Output of a DFT surrogate:

Crystal  Symmetry  Case  Functional  Remark  Result
Au₃Bi₄In₂ScO₁₅  #143  -  ML-r2SCAN  -  bulk elastic modulus 87 GPa
RbNaBi  I4/mmm  (103) surface  ML-r2SCAN  -  work function 2.54 eV
Y₄Te₃Se₂S₂  #12  (001) facet  ML-r²SCAN+rVV10  -  surface formation energy 0.46 J m⁻²
C₂₂H₁₃ClN₂  #2  -  ML-r²SCAN+rVV10  -  hole effective mass m_h* 6.0 m₀
Ca2BeP2  Cmc21  (010) surface, from the bulk band edges  ML-r²SCAN+rVV10  -  valence band maximum below the vacuum level 3.19 eV
AlCrB₄  #71  (010) facet  ML-r2SCAN  -  work function 4.52 eV
AlNi₂  #62  (211) facet  ML-r2SCAN  -  work function 4.77 eV
SiNbNaON glass (30.9 at.% Si, 5.6 at.% Nb, 3.6 at.% Na, 24.6 at.% O and 35.3 at.% N)  -  -  ML-r2SCAN  a learned potential made the glass  ε(0) 9.1
CaHg₃Te₄  #215  Hg-on-Ca antisite defect, in the growth that favours it most  ML-r²SCAN+rVV10 with HSE06 band edges  further charges may be stable  defect formation energy at mid-gap -0.06 eV
TiZnK₂Se₄  #121  -  ML-r²SCANh  -  optical permittivity ε_opt 4.99
tungsten silicon oxide glass (W₀.₈₁Si₀.₁₉O₂.₈₁)  -  -  ML-r2SCAN  a learned potential made the glass  ε(0) 9.5
PtY₃Ge₃  #12  (201) facet  ML-r2SCAN  -  work function 3.02 eV
shimazakiite-4O (Ca₂B₂O₅)  -  -  ML-HSE06  -  predicted energy band gap 6.63 eV
C8H8O2S2  P-1  -  ML-r²SCAN0  -  optical permittivity ε_opt 3.01
In6H16AuBBr4N4  C2/c  -  ML-HSE06  -  predicted energy band gap 2.05 eV
YMo2Co10  Immm  -  ML-r2SCAN  -  shear modulus 70 GPa